crystal	space group	system	theory	remark	result
Sr0.5Ca0.5TiO3/La0.5Bi0.5GaO3 heterostructure on a (001) La0.5Y0.5ScO3 substrate	-	-	an ML model of a dielectric-dependent hybrid + SOC	this method failed a lab check	hole barrier from the first layer into the second -0.36 eV
Ti2Mn3Sn5	C2/m, monoclinic	-	ML-r2SCAN meta-GGA	-	shear modulus 44.0 GPa
PdBr2	C2/c	at 300 K	ML-r2SCAN+rVV10	-	isotopically pure lattice thermal conductivity 1.50 W/(m K)
V3B2	I41/amd	(110) surface	an ML model of the study of adsorption in HSE06+D4 (starting from r2SCAN's structures)	-	adsorption energy of O by HSE06+D4 -2.65 eV
Mg8Cd3BeS12	P1, triclinic	(10-1) face, from the bulk band edges	ML-r2SCAN meta-GGA	-	ionization potential 6.57 eV
Mg15Ni16CrO32	I4/mmm, tetragonal	-	ML-r2SCAN+U	-	mean linear thermal expansion at 300 K 9.4 ppm/K
In0.125Ga0.875As/GaP on GaAs(001)	-	-	ML-HSE06 + SOC	this method failed a lab check	electron barrier from the first layer into the second 0.17 eV
Te62Ge27Sb11 glass	-	-	ML-r2SCAN+D3	a learned potential made the glass	formation energy 0.04 eV/atom
GeS2	I41/acd, tetragonal	F_S	ML-DD-RSH-CAM	further charges may be stable	transition level above valence band (0/-1) 2.52 eV
LaScO3/K0.5Na0.5NbO3 heterostructure on a (001) K0.5Ag0.5TaO3 substrate	-	-	an ML model of a dielectric-dependent hybrid + SOC	this method failed a lab check	electron barrier from the first layer into the second -3.17 eV
double perovskite Ca2InTaO6	-	-	ML-r2SCAN meta-GGA	-	static dielectric constant 24.2
ScAg4 on GaN(10-10)	-	-	ML-r2SCAN meta-GGA	-	interface energy 0.21 J/m²